Neural-network predictions for possibly hypothetical materials (not simulated directly).

Compound & Space group & Theory & Result \\
\hline
cubic Rb2LiLuCl6 & Fm-3m & ML-r2SCAN+rVV10 & atomisation energy per atom 4.05 eV/atom \\
orthorhombic MnRuSn & Pnma & ML-r²SCAN & absolute value of the spin polarization at E_F 0.3 % \\